| crystal | method | remark | result |
|---|---|---|---|
| AgNbO3/LaAlO3 on SrGeO3(001) | an ML model of a dielectric-dependent hybrid+SOC | this method failed a lab check | band offset CBM(LaAlO₃) − CBM(AgNbO₃) 2.5 eV |
| Ca0.5Pb0.5SnO3/Y0.5Bi0.5ScO3 on Ba0.5Ca0.5SnO3(001) | an ML model of a dielectric-dependent hybrid+SOC | this method failed a lab check | band offset CBM(Y₀.₅Bi₀.₅ScO₃) − CBM(Ca₀.₅Pb₀.₅SnO₃) 1.2 eV |
| junction between LaScO₃ and La₀.₅Y₀.₅Al₀.₅Lu₀.₅O₃, pseudomorphic on SrTiO₃(001) | an ML model of a dielectric-dependent hybrid+SOC | this method failed a lab check | band offset CBM(La₀.₅Y₀.₅Al₀.₅Lu₀.₅O₃) − CBM(LaScO₃) 0.7 eV |
| La0.5Y0.5Al0.5Sc0.5O3/AgTaO3 on KTaO3(001) | an ML model of a dielectric-dependent hybrid+SOC | this method failed a lab check | band offset CBM(AgTaO₃) − CBM(La₀.₅Y₀.₅Al₀.₅Sc₀.₅O₃) -2.6 eV |
| junction between NaₓAg₁₋ₓTaO₃ (x = 0.5) and SrSnₓTi₁₋ₓO₃ (x = 0.5), pseudomorphic on K₀.₅Ag₀.₅TaO₃(001) | an ML model of a dielectric-dependent hybrid+SOC | this method failed a lab check | band offset CBM(SrSn₀.₅Ti₀.₅O₃) − CBM(Na₀.₅Ag₀.₅TaO₃) 1.0 eV |
| junction between β-Al₁.₅In₀.₂₅Ga₀.₂₅O₃ and β-(AlₓGa₁₋ₓ)₂O₃ (x = 0.375), pseudomorphic on β-AlIn₀.₂₅Ga₀.₇₅O₃(001) | an ML model of a dielectric-dependent hybrid+SOC | this method failed a lab check | band offset CBM(β-Al₀.₇₅Ga₁.₂₅O₃) − CBM(β-Al₁.₅In₀.₂₅Ga₀.₂₅O₃) -0.2 eV |
| junction between SrₓPb₁₋ₓTiO₃ (x = 0.5) and K₀.₅Na₀.₅Nb₀.₅Sb₀.₅O₃, pseudomorphic on KTaO₃(001) | an ML model of a dielectric-dependent hybrid+SOC | this method failed a lab check | band offset CBM(K₀.₅Na₀.₅Nb₀.₅Sb₀.₅O₃) − CBM(Sr₀.₅Pb₀.₅TiO₃) 0.5 eV |
| junction between PbHfₓGe₁₋ₓO₃ (x = 0.5) and YScO₃, pseudomorphic on BaSnO₃(001) | an ML model of a dielectric-dependent hybrid+SOC | this method failed a lab check | band offset CBM(YScO₃) − CBM(PbHf₀.₅Ge₀.₅O₃) 2.3 eV |